## amorphous Bi42Ta38Te20 oxide
ML-r²SCAN+rVV10 results
remark: a learned potential made the glass
volumetric mass density: 7.66 g/cc

## ZrS2(0001) on BaMg2Sb2(0001), coincidence cell 2
ML-r²SCAN+rVV10 with HSE06 band edges results
VBO (ZrS2 relative to BaMg2Sb2): -1.35 eV

## Cu72Ta14Si14 glass (at.%)
ML-DFT-r2SCAN results
remark: a learned potential made the glass; the modulus is about 15% above a fully relaxed glass's
Young's modulus E: 114 GPa

## BiYO2(O2) (space group Cm)
ML-DFT-r2SCAN results
electronic contribution to the dielectric constant from r2SCAN: 5.19

## monoclinic RaSe2 (space group P21)
ML-r²SCAN+rVV10 results
valence-band hole effective mass: 1.59 m0

## AlGaN2(100) [wurtzite (11-20)] on Si3Ge(112) [diamond structure (110)]
ML-r²SCAN+rVV10 with HSE06 band edges results
VBO (AlGaN2 relative to Si3Ge): -2.36 eV

## trigonal SrCa2CrH8 (space group P-3m1)
ML-DFT-r2SCAN results
estimated bandgap energy: 0.00 eV

## Ta0.8Ga0.2O2.3/GaN heterojunction
ML-r²SCAN with hybrid band edges results
remark: a learned potential made the glass; this method failed a lab check
conduction band offset (Ta0.8Ga0.2O2.3 minus GaN): 1.40 eV

## Mg2Pd3Cu (space group P-3m1)
ML-DFT-r2SCAN results
plasma energy: 5.88 eV

## orthorhombic Na2TlSb4 (space group Pbam)
ML-r²SCAN+rVV10 results
estimated bandgap energy: 0.00 eV

## TaAs(101) on top of Al4C3(0001)
ML-r²SCAN+rVV10 with HSE06 band edges results
remark: this method failed a lab check
n-type Schottky barrier: 0.86 eV

## cubic Mn2V3In2SnO15 (space group Fd-3m), (110) facet
ML-DFT-r2SCAN results
E_surf: 1.00 J/m^2

## interface between VB2 and Si(110), with F segregated at the interface
ML-r²SCAN with HSE06 band edges results
remark: this method failed a lab check
n-type Schottky barrier: 0.45 eV

## tetragonal CaTi2Ga4 (space group I4/mmm)
ML-DFT-r2SCAN results
estimated bandgap energy: 0.00 eV

## trigonal Mg2Ga2Sn (space group P-3m1)
ML-DFT-r2SCAN results
plasma energy: 6.76 eV

## Al3Ti on amorphous Al2O3
ML-DFT-r2SCAN results
remark: a learned potential made the glass
work of separation with slabs frozen at the interface geometry: 1.53 J/m^2